According to ML-r2SCAN meta-GGA, Cs2BaSnO4 in I-4 has an effective mass of electrons of 0.43 mₑ.